All values below are estimates from a machine-learned model of what the named method would give, not calculations or measurements. Some random noise has been added.

At the ML-r2SCAN+rVV10 level, the relaxed separation energy per unit area for the CuAu(101)/Si-ended La<sub>2</sub>SiO<sub>5</sub>(010) boundary decorated with B at 0.80 monolayer coverage (remark: this method failed a lab check: a work of adhesion's change between two substrates) is 1.0 J m⁻².
The table lists the ML-r2SCAN relaxed work of separation (cost per unit area of detaching the film, with the impurity on the more favourable face) for Pd(111) on BeO(10-10) with an amount of O equivalent to 1/4 ML where the two meet (remark: not checked against measurements) as about 0.7 J m⁻².
With exchange and correlation described by ML-r2SCAN+rVV10, the separation energy per unit area (after relaxation, impurity kept on the side that minimizes the energy) for Cu(111) on YB<sub>6</sub>(111) with Al at an areal density of 2.3 nm^-2 where the two meet (remark: this method has passed no lab check, and failed one on pairs that react) is 2.1 J m⁻².
The predicted relaxed work of separation (cost per unit area of detaching the film, with the impurity on the more favourable face) for a layer of Sb(0001) on a substrate of LaPO<sub>4</sub>(010) with H at an areal density of 3.1 nm^-2 sandwiched between them (remark: not checked against measurements), using ML-r2SCAN, is 0.28 J m⁻².
Q: What is the ML-r2SCAN+rVV10 interfacial work of separation for PdCoO<sub>2</sub>(01-12) coated with Ni(001), with 13.1 S atoms per square nanometre at the boundary (remark: this method has passed no lab check, and failed one on pairs that react)? A: 0.9 J m⁻².
For the Os(0001)/PdCoO<sub>2</sub>(01-12) interface after the addition of a sheet density of 5.8e14 H atoms per cm² (remark: not checked against measurements), ML-r2SCAN gives the work of separation (relaxed, with the impurity staying on whichever surface gives the lower energy) as about 1.6 J m⁻².
If ML-r2SCAN is used for Sn(100) in contact with CoSi<sub>2</sub>(110) across an interface containing C at 3/4 monolayer coverage (remark: not checked against measurements), the resulting interfacial work of separation (both surfaces relaxed, impurity retained by the one that binds it more strongly) is about 0.93 J m⁻².
We consider a layer of Cr(110) on a substrate of WB(112) with 1/3 ML of F sandwiched between them (remark: this method has passed no lab check, and failed one on pairs that react), for which the ML-r2SCAN+rVV10 relaxed interfacial work of separation is 1.9 J m⁻².
Q: What is the ML-r2SCAN work of separation (relaxed, with the impurity staying on whichever surface gives the lower energy) for the Au(001)/IrO<sub>2</sub>(100) junction incorporating 5.9 atoms/nm² of F (remark: not checked against measurements)? A: about 1.1 J m⁻².
The work of separation obtained with ML-r2SCAN+rVV10 for K(110) on PtSi(210) with 1.17 ML of Cl trapped beneath the film (remark: this method has passed no lab check, and failed one on pairs that react) is 1.69 J m⁻².
